Machine-learning estimates, not calculations

* Fd-3m HfW2(100) on Pm-3m MgAg(100): ML-predicted r²SCAN+rVV10 work of separation 3.34 J/m2
* film of Ir₃Si(101) on rhombohedral gallium oxide (101̄1): ML-predicted r²SCAN+rVV10 (remark: this method failed a lab check: work of separation) work of separation 2.33 J/m2
* film of cobalt aluminide (110) on barium zirconate (110): ML-predicted r²SCAN+rVV10 (remark: this method failed a lab check: work of separation) work of separation 1.39 J/m2
* Pnma NiGe(001) on P6/mmm MgB2(10-10): ML-predicted r²SCAN+rVV10 work of separation 2.75 J/m2
* film of LaMg₂(100) on tantalum(110): ML-predicted r²SCAN+rVV10 work of separation 2.57 J/m2
* film of HoTl(110) on cesium dichloroiodide (112̄0): ML-predicted r²SCAN+rVV10 (remark: this method failed a lab check: work of separation) work of separation 1.52 J/m2
* film of molybdenum monocarbide (112̄0) on LiGa(111): ML-predicted r²SCAN+rVV10 work of separation 2.21 J/m2
* film of lead zirconate (001) on zinc tin arsenide (100): ML-predicted r²SCAN+rVV10 work of separation 1.12 J/m2
* film of ditantalum silicide (211) on lanthanum oxysulfide (011̄1): ML-predicted r²SCAN+rVV10 (remark: this method failed a lab check: work of separation) work of separation 1.36 J/m2
* film of AgYTe₂(100) on magnesium telluride (101̄0): ML-predicted r²SCAN+rVV10 work of separation 0.5 J/m2
* Cmcm CaSO4(001) on C2/c Nb2O5(001): ML-predicted r²SCAN+rVV10 work of separation 0.56 J/m2
* R-3 CrGeTe3(0001) on P63/mmc InSe(0001): ML-predicted r²SCAN+rVV10 work of separation 0.27 J/m2